Approximate values from a learned model for real and hypothetical materials:

tetragonal Nb₃Co₂Ni₁₀Pt₂₅ intermetallic in I4̄, #82 was studied in ML-r2SCAN, where its Drude plasma frequency equals 2.81 eV. Within ML-r2SCAN, from the Fermi surface, orthorhombic Sc₃C₂Sb in Amm2, #38 is found to have a mean intraband plasma frequency of 4.14 eV. Within ML-r2SCAN, monoclinic V₉Rh intermetallic in C2/m, #12 is found to have a Drude plasma frequency of 4.92 eV. Within ML-r2SCAN, tetragonal Hf₄VIr₃ intermetallic in P4mm, #99 is found to have a Drude plasma frequency of 3.49 eV. rhombohedral Ba₁₂In₁₁Ga₂Bi₁₄ intermetallic in R3m, #160 was studied in ML-r2SCAN, where its Drude plasma frequency equals 1.10 eV. monoclinic Nb₂ZnIn intermetallic in Cc, #9 was studied in ML-r2SCAN, where its Drude plasma frequency equals 3.66 eV. Zn14Si6Pd3Au6 in P3m1 was studied in ML-r2SCAN, where its Drude plasma frequency equals 4.39 eV. Within ML-r2SCAN, Ca3Nd2Al2Cu5Pd3 in I4mm is found to have a Drude plasma frequency of 3.68 eV. Ru2Rh6Pd in C2/m was studied in ML-r2SCAN, where its Drude plasma frequency equals 5.56 eV. Within ML-r2SCAN, tetragonal YIr₆Cu₆ intermetallic in I4₁/a, #88 is found to have a Drude plasma frequency of 2.67 eV. monoclinic NiIr₂Zn intermetallic in Cm, #8 was studied in ML-r2SCAN, where its Drude plasma frequency equals 4.41 eV. Within ML-r2SCAN, La4Se7 in I-42m is found to have a Drude plasma frequency of 3.70 eV. Within ML-r2SCAN, BaPd4In2 in I4/mcm is found to have a Drude plasma frequency of 4.27 eV. Within ML-r2SCAN, tetragonal Be₂Si₃Rh₂₁ in P4/mmm, #123 is found to have a Drude plasma frequency of 4.71 eV. Ag5Mg2Mo2 in P-1 was studied in ML-r2SCAN, where its Drude plasma frequency equals 4.61 eV. HfIn9Pd7Rh3 in P321 was studied in ML-r2SCAN, where its Drude plasma frequency equals 4.12 eV. Within ML-r2SCAN, orthorhombic Hf₃MoZn₂ intermetallic in Cmmm, #65 is found to have a Drude plasma frequency of 2.98 eV. Within ML-r2SCAN, rhombohedral Sc₃HfAu₄ intermetallic in R3̄m, #166 is found to have a Drude plasma frequency of 4.52 eV. hexagonal ZnInAsPd₆ in P6̄2m, #189 was studied in ML-r2SCAN, where its Drude plasma frequency equals 4.32 eV. monoclinic Zr₂NiAl₂ intermetallic in C2/c, #15 was studied in ML-r2SCAN, where its Drude plasma frequency equals 2.54 eV. Zr13InFe3Ir4Ru in I422 was studied in ML-r2SCAN, where its Drude plasma frequency equals 1.88 eV. orthorhombic CeCu₂Bi intermetallic in Pmma, #51 was studied in ML-r2SCAN, where its Drude plasma frequency equals 2.66 eV. Within ML-r2SCAN, rhombohedral Li₉Lu₆Nb₁₆Cu₂Te₈C₉ in R3̄m, #166 is found to have a Drude plasma frequency of 2.02 eV. triclinic Er₂Pd₂Pb intermetallic in P1̄, #2 was studied in ML-r2SCAN, where its Drude plasma frequency equals 3.28 eV.